* AgNbO3/K0.5Na0.5SbO3 on BaZr0.5Sn0.5O3(001): an ML model of a dielectric-dependent hybrid with spin–orbit coupling (remark: this method failed a lab check) band offset VBM(AgNbO3) − VBM(K0.5Na0.5SbO3) 0.86 eV
* interface of Na0.5K0.5NbO3 with KNb0.75Ta0.25O3 on PbSnO3(001): an ML model of a dielectric-dependent hybrid with spin–orbit coupling (remark: this method failed a lab check) band offset VBM(K0.5Na0.5NbO3) − VBM(KTa0.25Nb0.75O3) 0.07 eV
* interface of lead metastannate with lanthanum indate on YInO3(001): an ML model of a dielectric-dependent hybrid with spin–orbit coupling (remark: this method failed a lab check) band offset VBM(PbSnO3) − VBM(LaInO3) 0.37 eV
* PbTiO3/BaZrO3 on BaSnO3(001): an ML model of a dielectric-dependent hybrid with spin–orbit coupling (remark: this method failed a lab check) band offset VBM(PbTiO3) − VBM(BaZrO3) 1.30 eV
* interface of potassium tantalate with SrHf0.25Zr0.75O3 on KNbO3(001): an ML model of a dielectric-dependent hybrid with spin–orbit coupling (remark: this method failed a lab check) band offset VBM(KTaO3) − VBM(SrZr0.75Hf0.25O3) 0.24 eV
* interface of Ca0.5Ba0.5HfO3 with strontium zirconate on K0.5Ag0.5Nb0.75Sb0.25O3(001): an ML model of a dielectric-dependent hybrid with spin–orbit coupling (remark: this method failed a lab check) band offset VBM(Ba0.5Ca0.5HfO3) − VBM(SrZrO3) 0.05 eV
* β-Al0.5Ga1.5O3/β-Al0.75In0.25GaO3 on β-Al0.5In0.5GaO3(001): an ML model of a dielectric-dependent hybrid with spin–orbit coupling (remark: this method failed a lab check) band offset VBM(β-Al0.5Ga1.5O3) − VBM(β-Al0.75In0.25GaO3) 0.09 eV
* interface of lanthanum scandate with sodium antimonate on SrSnO3(001): an ML model of a dielectric-dependent hybrid with spin–orbit coupling (remark: this method failed a lab check) band offset VBM(LaScO3) − VBM(NaSbO3) 0.46 eV
* Ba0.5Sr0.5Zr0.25Ti0.75O3/YGa0.5In0.5O3 on SrTiO3(001): an ML model of a dielectric-dependent hybrid with spin–orbit coupling (remark: this method failed a lab check) band offset VBM(Ba0.5Sr0.5Zr0.25Ti0.75O3) − VBM(YGa0.5In0.5O3) 0.20 eV
* LaScO3/LaAl0.75Lu0.25O3 on BaSnO3(001): an ML model of a dielectric-dependent hybrid with spin–orbit coupling (remark: this method failed a lab check) band offset VBM(LaScO3) − VBM(LaAl0.75Lu0.25O3) -0.24 eV
* interface of β-Al0.5In0.25Ga1.25O3 with β-Ga0.5Al1.5O3 on β-Al1.25In0.5Ga0.25O3(010): an ML model of a dielectric-dependent hybrid with spin–orbit coupling (remark: this method failed a lab check) band offset VBM(β-Al0.5In0.25Ga1.25O3) − VBM(β-Al1.5Ga0.5O3) 0.25 eV
* PbHfO3/CaHfO3 on BiScO3(001): an ML model of a dielectric-dependent hybrid with spin–orbit coupling (remark: this method failed a lab check) band offset VBM(PbHfO3) − VBM(CaHfO3) 1.15 eV
* interface of β-Al0.75In0.5Ga0.75O3 with β-Al1.25In0.5Ga0.25O3 on β-In0.25Ga1.75O3(−201): an ML model of a dielectric-dependent hybrid with spin–orbit coupling (remark: this method failed a lab check) band offset VBM(β-Al0.75In0.5Ga0.75O3) − VBM(β-Al1.25In0.5Ga0.25O3) 0.20 eV
* β-AlGaO3/β-Al0.25In0.25Ga1.5O3 on β-In0.25Ga1.75O3(010): an ML model of a dielectric-dependent hybrid with spin–orbit coupling (remark: this method failed a lab check) band offset VBM(β-AlGaO3) − VBM(β-Al0.25In0.25Ga1.5O3) 0.00 eV
* interface of sodium niobate with Pb0.5Ba0.5SnO3 on PbSnO3(001): an ML model of a dielectric-dependent hybrid with spin–orbit coupling (remark: this method failed a lab check) band offset VBM(NaNbO3) − VBM(Ba0.5Pb0.5SnO3) 0.18 eV
* interface of lanthanum indate with PbSn0.25Zr0.75O3 on NdScO3(001): an ML model of a dielectric-dependent hybrid with spin–orbit coupling (remark: this method failed a lab check) band offset VBM(LaInO3) − VBM(PbZr0.75Sn0.25O3) -0.47 eV
* interface of β-AlGa0.5In0.5O3 with β-AlLuO3 on β-Ga2O3(010): an ML model of a dielectric-dependent hybrid with spin–orbit coupling (remark: this method failed a lab check) band offset VBM(β-AlIn0.5Ga0.5O3) − VBM(β-AlLuO3) -0.32 eV
* interface of Pb0.5Ba0.5HfO3 with strontium zirconate on PbSnO3(001): an ML model of a dielectric-dependent hybrid with spin–orbit coupling (remark: this method failed a lab check) band offset VBM(Ba0.5Pb0.5HfO3) − VBM(SrZrO3) 0.92 eV
* interface of β-Ga1.75In0.25O3 with β-Al1.25In0.5Ga0.25O3 on β-Al1.25Ga0.75O3(001): an ML model of a dielectric-dependent hybrid with spin–orbit coupling (remark: this method failed a lab check) band offset VBM(β-In0.25Ga1.75O3) − VBM(β-Al1.25In0.5Ga0.25O3) 0.08 eV
* interface of Ca0.5Sr0.5TiO3 with yttrium scandate on KTaO3(001): an ML model of a dielectric-dependent hybrid with spin–orbit coupling (remark: this method failed a lab check) band offset VBM(Sr0.5Ca0.5TiO3) − VBM(YScO3) 0.22 eV
* interface of strontium stannate with SrTi0.25Zr0.75O3 on BaTiO3(001): an ML model of a dielectric-dependent hybrid with spin–orbit coupling (remark: this method failed a lab check) band offset VBM(SrSnO3) − VBM(SrZr0.75Ti0.25O3) -0.38 eV
* interface of β-Al0.75In0.5Ga0.75O3 with β-Ga1.5In0.5O3 on β-Al1.25Ga0.75O3(001): an ML model of a dielectric-dependent hybrid with spin–orbit coupling (remark: this method failed a lab check) band offset VBM(β-Al0.75In0.5Ga0.75O3) − VBM(β-In0.5Ga1.5O3) -0.03 eV
* interface of lead zirconate with AgNb0.75Ta0.25O3 on GdScO3(001): an ML model of a dielectric-dependent hybrid with spin–orbit coupling (remark: this method failed a lab check) band offset VBM(PbZrO3) − VBM(AgTa0.25Nb0.75O3) 0.19 eV
* interface of β-Al0.5In0.25Ga1.25O3 with β-AlGa0.5In0.5O3 on β-Ga2O3(010): an ML model of a dielectric-dependent hybrid with spin–orbit coupling (remark: this method failed a lab check) band offset VBM(β-Al0.5In0.25Ga1.25O3) − VBM(β-AlIn0.5Ga0.5O3) 0.14 eV